In place of calculations or measurements, all entries below give a machine-learned model's estimate of what the named method would yield. Some random noise has been added.

Note that the ML-predicted HSE06 interstitial detachment energy (cost of moving the added interstitial far from the cluster, all species neutral) for a monovacancy with four Mg substituted in its first shell in Ge after capturing an interstitial vanadium atom is 2.6 eV.
In the case of Cu(001) on HfO2(110) (polar orthorhombic hafnia structure) with an amount of F equivalent to 0.58 ML where the two meet (remark: not checked against measurements), the relaxed work of adhesion from ML-predicted r2SCAN is about 1.3 J/m².
For a system consisting of Te on the C sublattice paired with Zr substituting for Si at nearest-neighbour distance in 3C-SiC, the ML-predicted HSE06 neutral-pair binding energy (positive when the pair is more stable than its separate neutral parts) is 0.51 eV.
Here the neutral-pair binding energy for an added Ni atom on top of the layer and a single N adatom on neighbouring sites in monolayer MoSe2 is given by ML-predicted HSE06 as 2.9 eV.
Property: segregation energy (negative when the best interface site is more stable than a site inside the semiconductor); system: a substitutional N atom at the buried interface of W (bcc)-covered Si(111) (remark: an idealized interface); ML-predicted r2SCAN value: about -0.7 eV.
ML-predicted HSE06 puts the neutral binding energy (referenced to the two isolated neutral defects, positive if pairing is favoured) for Re occupying one Ge site next to one H atom in an interstitial position in germanium at 2.03 eV.
Here the relaxed interfacial work of separation for α-cristobalite-type SiO2(001) covered first with 10.4 atoms/nm² of S and then with Pt(111) (remark: not checked against measurements) is given by ML-predicted r2SCAN as 0.30 J/m².
Applied to Si with one Co atom in place of a host Si atom sitting right next to Hf substituting for Si, ML-predicted HSE06 gives the neutral-pair binding energy as 1.73 eV.
Method: ML-predicted r2SCAN; property: dopant segregation energy (best interface site relative to the semiconductor interior, negative if the interface is preferred); structure: an interface between Rh2Si (Co2Si type) and SiGe(001) containing the Bi-on-Si substitution (remark: an idealized interface); value: -1.7 eV.
For the 1NN complex of Y on the Ge sublattice with Cr occupying one Ge site in SiGe, we find the ML-predicted HSE06 neutral complex binding energy to be about 1.2 eV.
ML-predicted r2SCAN+rVV10 puts the impurity-modified work of separation for Ga(010) bonded to Sr-ended cubic perovskite-type SrVO3(001) with 6.9 atoms/nm² of H in between (remark: this method has passed no lab check, and failed one on pairs that react) at 0.90 J/m².
For tungsten carbide-type TaN(10-10) coated with TiN(001), with Cl impurities at 1.2e15 cm⁻² at the boundary (remark: this method has passed no lab check, and failed one on pairs that react), the film-substrate work of separation (including relaxation, with the impurity remaining on the surface where it is more stable) at the ML-predicted r2SCAN+rVV10 level of theory is 2.3 J/m2.
What does ML-predicted r2SCAN give for the separation energy per unit area (after relaxation, impurity kept on the side that minimizes the energy) of the Pt(111)/SrMoO4(001) (scheelite structure) interface after the addition of 4.6e14 Ti atoms per square centimetre (remark: not checked against measurements)? about 1.33 J/m².
Estimated neutral binding energy (referenced to the two isolated neutral defects, positive if pairing is favoured) for one Mn atom in an interstitial position immediately neighbouring the Mn_i defect in Cu2O (Pn-3m) (ML-predicted HSE06): 3.4 eV.
The ML-predicted HSE06 value of the interstitial detachment energy (cost of moving the added interstitial far from the cluster, all species neutral) for the defect in silicon made by adding interstitial Mn to a dopant-vacancy complex of composition P2V is 3.0 eV.
ML-predicted r2SCAN | Ru at an interstitial site at the buried interface of Li-covered Si(111) (remark: an idealized interface) | interfacial segregation energy | about -0.3 eV
